At the ML-r²SCAN+rVV10 level, Al(111) on GeO2(100) (rutile structure) (remark: this method failed a lab check) shows a work of separation (WoS) of 1.65 J m⁻².
At the ML-r²SCAN+rVV10 level, the Sr (111)–BaO (110) (rock salt type) interface (remark: this method failed a lab check) shows a work of separation (WoS) of 1.04 J m⁻².
At the ML-r²SCAN+rVV10 level, Al3Sc(111) on AlN(11−20) (wurtzite structure) (remark: this method failed a lab check) shows a work of separation (WoS) of 1.88 J m⁻².
At the ML-r²SCAN+rVV10 level, the Cu (111)–Si₂N₂O (110) (sinoite type) interface (remark: this method failed a lab check) shows a work of separation (WoS) of 1.63 J m⁻².
According to ML-r²SCAN+rVV10, the TiN (001)–VC (110) (rock salt type) interface (remark: this method failed a lab check) has a work of separation (WoS) of 3.04 J m⁻².
At the ML-r²SCAN+rVV10 level, the Mo (110)–Mg-terminated KMgF₃ (001) (cubic perovskite type) interface (remark: this method failed a lab check) shows a work of separation (WoS) of 0.60 J m⁻².
According to ML-r²SCAN+rVV10, Cr(110) on RhSi(001) (FeSi structure) (remark: this method failed a lab check) has a work of separation (WoS) of 3.82 J m⁻².
At the ML-r²SCAN+rVV10 level, the Mo (110)–Mo₂N (001) (anti-anatase type) interface (remark: this method failed a lab check) shows a work of separation (WoS) of 4.41 J m⁻².
According to ML-r²SCAN+rVV10, the Ca (111)–ZrO2-terminated BaZrO₃ (001) (cubic perovskite type) interface (remark: this method failed a lab check) has a work of separation (WoS) of 1.27 J m⁻².
At the ML-r²SCAN+rVV10 level, the Au (001)–Sn-terminated Ti₂SnC (0001) (211 MAX type) interface (remark: this method failed a lab check) shows a work of separation (WoS) of 2.19 J m⁻².
At the ML-r²SCAN+rVV10 level, Ni(001) on BeAl2O4(101) (olivine structure) (remark: this method failed a lab check) shows a work of separation (WoS) of 1.71 J m⁻².
According to ML-r²SCAN+rVV10, Ag(001) on ReB2(11−20) (rhenium diboride structure) (remark: this method failed a lab check) has a work of separation (WoS) of 2.79 J m⁻².
At the ML-r²SCAN+rVV10 level, the Be (0001)–RuSi (110) (caesium chloride type) interface (remark: this method failed a lab check) shows a work of separation (WoS) of 3.13 J m⁻².
According to ML-r²SCAN+rVV10, the Fe (110)–Ta-terminated Ta₂B (001) (CuAl2 type) interface (remark: this method failed a lab check) has a work of separation (WoS) of 4.98 J m⁻².
According to ML-r²SCAN+rVV10, the K (110)–Zr-terminated CaZrO₃ (010) (orthorhombic perovskite type) interface (remark: this method failed a lab check) has a work of separation (WoS) of 0.59 J m⁻².
According to ML-r²SCAN+rVV10, Cu(001) on YF3(001) (β-YF3 structure) (remark: this method failed a lab check) has a work of separation (WoS) of 0.66 J m⁻².